Estimates for ideal, clean interfaces

Calculations on hexagonal Al5C3N(0001) covered by foordite SnNb2O6(100) with ML-predicted r²SCAN+rVV10 yield a work of separation of 0.39 J/m².
Calculations on Fm-3m Co2MnGe(110) on Pm-3m BaSnO3(100) with ML-predicted r²SCAN+rVV10 (remark: this method failed a lab check: work of separation) yield a work of separation of 2.2 J/m².
With ML-predicted r²SCAN+rVV10, we obtain for Im-3m K(100) on I41/a SrZnF4(001) (remark: this method failed a lab check: work of separation) a work of separation of 0.39 J/m².
Calculations on α-Mg3Sb2(0001) covered by cubic AuZn(100) with ML-predicted r²SCAN+rVV10 (remark: this method failed a lab check: work of separation) yield a work of separation of 1.49 J/m².
With ML-predicted r²SCAN+rVV10, we obtain for C15 MgCu2(100) covered by CsCl-type NdCd(110) a work of separation of 2.14 J/m².
Calculations on cubic ScSb(100) covered by cubic Ir(111) with ML-predicted r²SCAN+rVV10 yield a work of separation of 2.98 J/m².
With ML-predicted r²SCAN+rVV10, we obtain for hexagonal Zr(10-11) covered by CsCl-type LiTl(100) a work of separation of 2.23 J/m².
With ML-predicted r²SCAN+rVV10, we obtain for cubic YbHg(110) covered by orthorhombic IrSi(011) a work of separation of 2.58 J/m².
With ML-predicted r²SCAN+rVV10, we obtain for orthorhombic Nb2B3(010) covered by fcc Cu(111) a work of separation of 3.66 J/m².
Calculations on tetragonal Sn(100) covered by cubic BaMoO3(111) with ML-predicted r²SCAN+rVV10 yield a work of separation of 2.2 J/m².
With ML-predicted r²SCAN+rVV10, we obtain for P63/mcm Ti5Si3(10-10) on I-42d AgInTe2(110) (remark: this method failed a lab check: work of separation) a work of separation of 2.13 J/m².
With ML-predicted r²SCAN+rVV10, we obtain for Fm-3m CaO(100) on Fm-3m CaSe(100) a work of separation of 0.47 J/m².
With ML-predicted r²SCAN+rVV10, we obtain for trigonal CuScS2(11-20) covered by zinc-blende AlSb(110) a work of separation of 0.63 J/m².
With ML-predicted r²SCAN+rVV10, we obtain for cubic MgS(100) covered by β-Mo2N(100) (remark: this method failed a lab check: work of separation) a work of separation of 1.04 J/m².
Calculations on Hf(0001) on LiGaO2(100) (β-NaFeO2 structure) with ML-predicted r²SCAN+rVV10 (remark: this method failed a lab check: a work of adhesion's change between two substrates) yield a work of separation of 2.71 J/m².
With ML-predicted r²SCAN+rVV10, we obtain for cubic GeTe(110) covered by cubic TiN(100) (remark: this method failed a lab check: work of separation) a work of separation of 0.87 J/m².
Calculations on trigonal SnSe2(0001) covered by hexagonal InGaO3(10-12) with ML-predicted r²SCAN+rVV10 yield a work of separation of 0.38 J/m².
With ML-predicted r²SCAN+rVV10, we obtain for cubic LaNi2(100) covered by cubic SrTl(110) a work of separation of 1.72 J/m².
Calculations on rutile IrO2(110) covered by tetragonal Nb3B2(100) with ML-predicted r²SCAN+rVV10 yield a work of separation of 5.19 J/m².
With ML-predicted r²SCAN+rVV10, we obtain for hexagonal TaB2(10-11) covered by rhombohedral Bi(01-12) a work of separation of 1.28 J/m².
With ML-predicted r²SCAN+rVV10, we obtain for Pm-3m TiRe(110) on P42/mnm SnO2(110) (remark: this method failed a lab check: work of separation) a work of separation of 3.07 J/m².
With ML-predicted r²SCAN+rVV10, we obtain for MAX-phase Ti2AlN(0001) covered by bcc Cs(100) a work of separation of 0.97 J/m².
With ML-predicted r²SCAN+rVV10, we obtain for cubic Mg2Sn(111) covered by tetragonal YB4(100) (remark: this method failed a lab check: work of separation) a work of separation of 1.64 J/m².
With ML-predicted r²SCAN+rVV10, we obtain for monoclinic BiO2(100) covered by hexagonal Pt2B(0001) (remark: this method failed a lab check: work of separation) a work of separation of 0.92 J/m².